Estimated by a model fitted to DFT

crystal & method & remark & work of separation W$_{sep}$ [J/m2] \\
\hline
Ag(001)–ScN(001) (rock salt type) interface & estimated r²SCAN+rVV10 & this method failed its lab check & 1.04 \\
monoclinic NbSe$_3$(001)/trigonal MgI$_2$(0001) junction & estimated r²SCAN+rVV10 & this method failed a lab check: work of separation & 0.21 \\